Predictions of a model fitted to DFT (not first-principles results):

ML-r²SCAN+U predicts that Bi2CuF8 (C2/m, monoclinic) has a distance to the next valence band of its spin of 0.29 eV.
ML-PBEsol gives Ca2AcLa7Ge16 (P-42m, tetragonal) a Young's modulus of 87 GPa.